According to ML-r2SCAN+rVV10, yttrium oxide iodide (YOI) [P4/nmm] has a bulk modulus of 36.4 GPa. At the ML-HSE06 level, F vacancy in K2Na4Sn3F24 [C2/m] (remark: further charges may be stable) shows a transition level above valence band (0/-1) of 4.00 eV. At the ML-r2SCAN+rVV10 level, K₃BiS₂ [P2₁/c] (at 300 K) shows an isotopically pure lattice thermal conductivity of 0.65 W/(m K). According to ML-HSE06 + spin-orbit coupling, the AlGaSb (68.75% Al)/InGaAs (37.5% In) heterojunction, coherently strained to (001)-oriented GaSb (remark: this method failed a lab check) has an electron barrier from the first layer into the second of -1.31 eV. According to ML-r²SCAN, a neutral Si vacancy (VSi) in Cs₃K₃Si₁₀O₂₃ [R32] (Si-rich) has a formation energy of 12.84 eV. At the ML-r²SCAN level, a K₃TcO(101̄) slab [C2/m] shows a work function of 2.05 eV. According to ML-r2SCAN with HSE06 band edges, Mn on Zn's site in Zn3(VO4)2 [P21/c] (remark: further charges may be stable) has a transition level above valence band (+1/0) of 2.20 eV. At the ML-r²SCAN level, amorphous HfSiO₄ with a largely disordered OsW overlayer, with 2 O/nm² at the interface (remark: a learned potential made the glass; this method failed a lab check) shows an effective work function of 4.72 eV. According to ML-r²SCAN, Pt3Si on O-terminated diamond(110) has an interface energy of 0.99 J/m². According to ML-r2SCAN+rVV10, the monoclinic Nb₂Se₃(101̄)/tetragonal Ca₄Sb₂O(001) interface (remark: this method failed a lab check) has a work of separation of 0.55 J/m². At the ML-r2SCAN with hybrid band edges level, the amorphous Sc₀.₉B₀.₁O₁.₅/Si heterojunction (remark: a learned potential made the glass; this method failed a lab check) shows an electron barrier of 1.66 eV. At the ML-r²SCAN level, Li₂Al₂Zn₄Te₇Se [P2₁] shows an estimated band gap of 2.39 eV.